Learned estimates of DFT results for materials that may not exist (not calculations).

At the ML-r2SCAN meta-GGA level, orthorhombic LiBa₄GaSb₄ [I222] shows a conduction-band polaron binding energy of 17 meV.